formula & theory & remark & φBn [eV] \\
\hline
Cu3Au (111)/InSbS3 (001) stack & ML-r2SCAN+rVV10 with HSE06 band edges & this method failed a lab check & 0.32 \\